Approximate values from a learned model for possibly hypothetical materials:

* (010) orthorhombic BaCaY2F10 surface in Cmc2_1, from the bulk band edges: ML-r2SCAN meta-GGA valence band maximum below the vacuum level 8.90 eV
* junction between ZnS0.3125Te0.6875 and Al0.375Ga0.625As0.875Sb0.125, strained to InAs (110): ML-HSE06 + spin-orbit coupling (remark: this method failed a lab check) VBO (first layer relative to the second layer) -0.40 eV
* Sn solute in Al at 500 K: ML-r2SCAN meta-GGA grain boundary segregation free energy -0.67 eV
* In3Sb(PO4)4 in Pm: ML-HSE06 hybrid DFT predicted bandgap energy 2.85 eV
* (001) orthorhombic LiAl2Ti2NbO10 surface in Amm2: ML-r2SCAN meta-GGA valence band maximum below the vacuum level 6.71 eV
* TaCr2 on Ge(111): ML-r²SCAN with HSE06 band edges (remark: this method failed a lab check) electron injection barrier 0.57 eV
* junction between GaSb and In0.75Ga0.25As0.75Sb0.25, strained to InP (001): ML-HSE06 + spin-orbit coupling (remark: this method failed a lab check) VBO (first layer relative to the second layer) 0.44 eV
* monoclinic CaAu8Zn2 in C2/m: ML-r2SCAN meta-GGA bulk modulus B_0 113 GPa
* (100) cubic Fe3Mn2Sb2O12 surface in Pn-3: ML-r²SCAN+U valence band maximum below the vacuum level 5.84 eV
* ZrO2-ended BaZrO3(001) with a Pt3Sn(111) overlayer: ML-r²SCAN+rVV10 with HSE06 band edges electron injection barrier 2.29 eV
* Zr5Te4 on top of AlGaN2(10-10): ML-r²SCAN with HSE06 band edges (remark: this method failed a lab check) electron injection barrier 1.44 eV
* melt-quenched amorphous Si0.84Mg0.16O1.018N0.548: ML-HSE06 hybrid DFT (remark: a learned potential made the glass) predicted electronic gap counting tail states 4.49 eV
* amorphous Si71Mg24Y5 oxide: an ML model of a learned potential dens. 2.51 g/cm^3
* K3As in Cm: ML-r2SCAN meta-GGA formation energy -0.44 eV per atom
* orthorhombic Ni2CoSe6 in Pbca: ML-r2SCAN meta-GGA formation energy -0.31 eV per atom
* ZnAlSbS in Cc: ML-r²SCAN+rVV10 modulus of rigidity (G) 31.6 GPa
* (11-1) triclinic SrMg8Zn15S24 surface in P1: ML-r2SCAN meta-GGA surface energy γ 0.53 J m⁻²
* amorphous Si57La33Al10 oxynitride with 39% N: ML-HSE06 hybrid DFT (remark: a learned potential made the glass) predicted electronic gap counting tail states 4.19 eV
* Pb2ZrTiO6(100) [perovskite (110)] grown on InAs(100): ML-r²SCAN+rVV10 with HSE06 band edges VBO (film relative to the substrate) -2.08 eV
* VPt2 on top of Cd2SeTe(001): ML-r²SCAN with HSE06 band edges (remark: this method failed a lab check) electron injection barrier 0.17 eV
* monoclinic C4H12ZnN2O6S2 in P2_1/c: ML-r²SCAN+rVV10 modulus of rigidity (G) 11.7 GPa
* tetragonal Ti3Mn12ReMo8 in P4/mmm: ML-r2SCAN meta-GGA modulus of rigidity (G) 86 GPa
* orthorhombic VPt4Ge4 in Pnma: ML-r2SCAN meta-GGA modulus of rigidity (G) 61 GPa
* amorphous Ni oxynitride with 20% N: ML-r²SCAN+rVV10 (remark: a learned potential made the glass) formation energy per atom -0.85 eV per atom